compound & space group & case & theory & remark & result \\
\hline
C18Br4F10N2O & P1 & - & ML-r2SCAN+rVV10 & - & electron effective mass m* 5 mₑ \\
TiAg3Sb4IrRh3 & P-3m1 & - & ML-r2SCAN & - & bulk modulus K 130 GPa \\
film of KBiS2(10-11) on RbO(001) & - & - & ML-r2SCAN+rVV10 with HSE06 band edges & - & VBO (KBiS2 − RbO) -1.1 eV \\
Rh(111) on Al2O3(01−12) (corundum structure) & - & - & ML-r2SCAN+rVV10 with HSE06 band edges & - & n-type Schottky barrier height 4.5 eV \\
BaTi2O4 & P4/mmm & - & ML-r2SCAN+U & - & Drude plasma energy ħΩ_p 2.2 eV \\
K2NaAc6U3S18 & P-1, No. 2 & - & ML-r2SCAN+rVV10 & - & bulk modulus K 45 GPa \\
Ag(111) on BaF2(111) (fluorite structure) & - & - & ML-r2SCAN+rVV10 with HSE06 band edges & - & n-type Schottky barrier height 3.6 eV \\
orthorhombic strontium fluoride & - & yttrium dopant on a strontium site (YSr), at the defect's most favorable μ limit & ML-r2SCAN with HSE06 band edges & further charges may be stable & formation energy (EF = Eg/2) -2.3 eV \\
Rb2PbIn2O6 & C2/m & (10-1) surface & ML-r2SCAN & - & E_surf 0.6 J m⁻² \\
MgIn2GeO6 & P-1, No. 2 & - & ML-r2SCAN+U & - & formation energy -2.1 eV per atom \\
a-SiO2/a-HfO2 interface with Sn–C oxide interlayer (cation ratio 75:25) & - & - & ML-r2SCAN & a learned potential made the glass; this method failed a lab check; the HfO2 is largely crystalline & Vth shift -0.08 V \\
Sr6SbP3 & P21/m, No. 11 & - & ML-r2SCAN+rVV10 & without LO-TO splitting & maximum zone-center phonon frequency (no LO-TO splitting) 266 cm-1 \\